{"formula": "Pm-3m HfIr₃(111) on P6₃/mmc MoSe₂(0001)", "xc": "ML-r²SCAN+rVV10", "remark": "this method failed a lab check", "work of interfacial separation [J/m²]": 1.51}